orthorhombic Ba3Cu4HgO8 [#40], (100) facet, from the bulk band edges by ML-DFT (r2SCAN) -> ionization potential 3.9 eV
monoclinic Sr3MnAl2O8 [#4], (201) facet, from the bulk band edges by ML-r2SCAN+U -> ionization potential 5.8 eV
tetragonal LaScO4 [#141], (101) facet, from the bulk band edges by ML-hybrid DFT (HSE06) -> ionization potential 5.6 eV
monoclinic SrHfV2O8 [#12], (11-2) facet, from the bulk band edges by ML-hybrid DFT (HSE06) -> ionization potential 8.7 eV
Ba3As2Se8 [R-3m], (01-12) surface, from the bulk band edges by ML-r2SCAN+rVV10 -> ionization potential 5.0 eV
rhombohedral NdGaO3 [#167], (10-14) facet, from the bulk band edges by ML-hybrid DFT (HSE06) (remark: 4f levels left out) -> ionization potential 7.7 eV
tetragonal NaMgP [#129], (101) facet, from the bulk band edges by ML-DFT (r2SCAN) -> ionization potential 3.3 eV
cubic BGa7Sb8 [#216], (100) facet, from the bulk band edges by ML-r2SCAN+rVV10 -> ionization potential 4.4 eV
triclinic Ag15As3P2O20 [#1], (-111) facet, from the bulk band edges by ML-DFT (r2SCAN) -> ionization potential 5.8 eV
rhombohedral KPaAs2 [#166], (01-15) facet, from the bulk band edges by ML-DFT (r2SCAN) -> ionization potential 4.1 eV
AgAlTe2 [I-42d], (001) surface, from the bulk band edges by ML-hybrid DFT (HSE06) -> ionization potential 5.9 eV
monoclinic Al2Pd4Pb3C12 [#7], (010) facet, from the bulk band edges by ML-hybrid DFT (HSE06) -> ionization potential 4.5 eV